These calculated values have been blurred a little, so none is exact

Q: What does approximate HSE06 give for Li on Ga's site next to interstitial Li in wurtzite GaN?
A: The complex binding energy for total charge 0 is 1.15 eV.